Learned estimates of DFT results for known or invented materials.

Within ML-r²SCAN with hybrid band edges, GaN with an a-Er₂Ti₂O₇ overlayer (remark: a learned potential made the glass; this method failed a lab check; 4f levels left out) is found to have an electron barrier of 1.03 eV.
GaN with an a-Be₀.₇Mg₀.₃O overlayer was studied in ML-r²SCAN with hybrid band edges (remark: a learned potential made the glass; this method failed a lab check), where its electron barrier equals 2.37 eV.
GaN with an a-Si₀.₇Lu₀.₃O₁.₈₅ overlayer was studied in ML-r²SCAN with hybrid band edges (remark: a learned potential made the glass; this method failed a lab check), where its electron barrier equals 3.28 eV.
Within ML-r²SCAN with hybrid band edges, 4H-SiC with an a-Ba₀.₇Zr₀.₃O₁.₃ overlayer (remark: a learned potential made the glass; this method failed a lab check) is found to have an electron barrier of -0.06 eV.